ML estimates for possibly hypothetical materials (not first-principles results)

[ML-DFT (r2SCAN)] CeK2TeO6 (Ibam, no. 72): estimated E_gap = 2.1 eV
[ML-DFT (r2SCAN)] FeW5Zr6 (Immm, no. 71): formation enthalpy = 0.1 eV/atom
[ML-DFT (r2SCAN)] Ru4Nb3Y (001) (P4/mmm, no. 123): work function Φ = 2.4 eV
[ML-DFT (PBEsol)] CrV3B4 (001) (Pmm2, no. 25): specific surface energy = 3.8 J m-2